Machine-learning estimates (not simulated directly):

crystal & symmetry & system & theory & remark & result \\
\hline
β-AlIn$_{x}$Ga$_{1-x}$O$_{3}$ (x = 0.5)–β-(Al$_{x}$Ga$_{1-x}$)$_{2}$O$_{3}$ (x = 0.25) heterointerface, strained to β-Al$_{1.25}$Ga$_{0.75}$O$_{3}$ ($\bar{2}$01) & - & - & an ML model of a dielectric-dependent hybrid with spin–orbit coupling & this method failed a lab check & E$_{c}$(β-Al$_{0.5}$Ga$_{1.5}$O$_{3}$) - E$_{c}$(β-AlIn$_{0.5}$Ga$_{0.5}$O$_{3}$) 0.22 eV \\
PtGe/4H-SiC(000$\bar{1}$) interface & - & - & ML-r2SCAN & - & interface energy E$_{int}$ 1.18 J/m2 \\
Sc3MnPt4 & P4/mmm & - & ML-r2SCAN & - & Drude plasma energy ħΩ_p 5.69 eV \\
F$\bar{4}$3m BeS(100)/P2$_{1}$/c As$_{2}$Se$_{3}$(010) heterojunction & - & - & ML-r2SCAN+rVV10 with HSE06 band edges & - & E$_{v}$(BeS) - E$_{v}$(As$_{2}$Se$_{3}$) -0.24 eV \\
MgSe & Fm$\bar{3}$m, no. 225 & - & ML-r2SCAN+rVV10 & without LO-TO splitting & highest Γ-point phonon frequency 188 cm^-1 \\
Rh$_{5}$Te$_{8}$ & P$\bar{3}$m1, no. 164 & - & ML-r2SCAN, from the Fermi surface & - & average Drude plasma frequency 2.78 eV \\
MgHgS$_{2}$ & I$\bar{4}$2d, no. 122 & Al substitutional on Mg & an ML model of the study of a defect (r2SCAN, against HSE06's band edges, with one trapped carrier's self-interaction removed) & further charges may be stable & defect formation energy at mid-gap under the most favorable growth conditions -0.53 eV \\
AgHgBr$_{3}$ & Cm, no. 8 & - & ML-r2SCAN & - & high-frequency dielectric constant 4.52 \\
amorphous Fe60Ni14B13Zr13 & - & - & ML-r2SCAN & a learned potential made the glass; the modulus is about 15% above a fully relaxed glass's & Young's modulus (Y) 137 GPa \\
Ta$_{6}$O$_{13}$(TeO$_{3}$)$_{2}$ & P6$_{3}$/m, no. 176 & Cr substitutional on Ta & ML-HSE06 & further charges may be stable & (+1/0) defect level above the top of the valence band 0.84 eV \\
Pd5Pb & P-3m1 & - & ML-r2SCAN & - & Drude plasma energy ħΩ_p 3.92 eV \\
In$_{x}$Al$_{1-x}$As (x = 0.0625)–Al$_{0.4375}$Ga$_{0.5625}$As$_{0.375}$P$_{0.625}$ heterointerface, strained to GaAs (110) & - & - & ML-HSE06 with spin–orbit coupling & this method failed a lab check & E$_{c}$(Al$_{0.4375}$Ga$_{0.5625}$As$_{0.375}$P$_{0.625}$) - E$_{c}$(In$_{0.0625}$Al$_{0.9375}$As) 0.09 eV \\
a-Si$_{0.8}$B$_{0.2}$O$_{1.63}$N$_{0.18}$ in contact with InP & - & - & ML-r2SCAN with hybrid band edges & a learned potential made the glass; this method failed a lab check & E$_{c}$(Si$_{0.8}$B$_{0.2}$O$_{1.63}$N$_{0.18}$) - E$_{c}$(InP) 4.52 eV \\
umangite (Cu$_{3}$Se$_{2}$) & - & (201) slab & ML-r2SCAN & - & surface formation energy 0.41 J/m2 \\
Mg$_{5}$Se$_{3}$S$_{2}$ & Cmmm, no. 65 & Mg vacancy diffusion, ion charge: 2, path: the easiest & ML-r2SCAN+rVV10 on a learned potential's paths & - & E$_{mig}$ 0.98 eV \\
LiAlSeS (001) & Pmm2, no. 25 & - & ML-r2SCAN & - & surface formation energy 0.40 J/m2 \\
amorphous SiCaON (23.7 at.% Si, 21 at.% Ca, 29.3 at.% O and 26 at.% N) & - & - & ML-r2SCAN & a learned potential made the glass & static dielectric constant 11.2 \\
ZnCrFe$_{3}$Pt$_{3}$ & P6$_{3}$/m, no. 176 & - & ML-r2SCAN & - & ΔH$_{f}$ -0.26 eV/atom \\
amorphous S-Ge-Sb (24 at.% Ge and 10 at.% Sb, balance S) & - & - & ML-r2SCAN+rVV10 & a learned potential made the glass & formation energy per atom -0.25 eV/atom \\
Sr$_{4}$As$_{2}$Te & I$\bar{4}$2d, no. 122 & - & ML-r2SCAN & - & estimated energy gap 1.89 eV \\
PbGaF5 & P212121 & F vacancy & ML-r2SCAN with HSE06 band edges & further charges may be stable & (+1/0) defect level above the top of the valence band 4.57 eV \\
Mg$_{8}$Te$_{3}$Se$_{2}$S$_{3}$ & R$\bar{3}$m, no. 166 & - & ML-GW (G0W0@HSE06) & - & estimated energy gap 2.20 eV \\
As & P$\bar{1}$, no. 2 & at 300 K & ML-r2SCAN+rVV10 & - & lattice contribution to thermal conductivity in the isotopically pure limit 4.6 W/m-K \\
amorphous SrSiTaON (27.2 at.% Sr, 16.7 at.% Si, 1.4 at.% Ta, 36.1 at.% O and 18.6 at.% N) & - & - & ML-r2SCAN & a learned potential made the glass & estimated energy gap including band tails 2.47 eV \\
amorphous lanthanum titanium tantalum niobium oxide (Ti/(La+Ti+Ta+Nb) = 0.36, Ta/(La+Ti+Ta+Nb) = 0.17, Nb/(La+Ti+Ta+Nb) = 0.04) & - & - & ML-r2SCAN+rVV10 & a learned potential made the glass & formation energy per atom -3.50 eV/atom \\
Au solute in Pd at 700 K & - & - & ML-r2SCAN & - & Gibbs energy of GB segregation -0.15 eV \\
In$_{2}$W$_{4}$O$_{15}$ & P4, no. 75 & - & ML-r2SCAN+U+rVV10 & - & elastic shear modulus 41.9 GPa \\
Ag$_{3}$Sn/AlN(0001) interface & - & - & ML-r2SCAN & - & interface energy E$_{int}$ 1.87 J/m2 \\
CoRu3Ga4 & P4/mmm & - & ML-r2SCAN & - & Drude plasma energy ħΩ_p 5.15 eV \\
Dy2OsPd4Pt2 & I4/mmm & (001) surface & an ML model of the study of adsorption in HSE06 (starting from r2SCAN's structures) & - & E$_{ads}$(O) from HSE06 0.68 eV \\
Sc$_{2}$ZrCu$_{3}$Al$_{3}$ & P$\bar{3}$m1, no. 164 & - & ML-r2SCAN & - & estimated energy gap 0.00 eV \\
Ba$_{2}$Ca$_{3}$N$_{4}$ & P2$_{1}$/c, no. 14 & - & ML-r2SCAN+rVV10 & - & electron band mass 1.37 m0 \\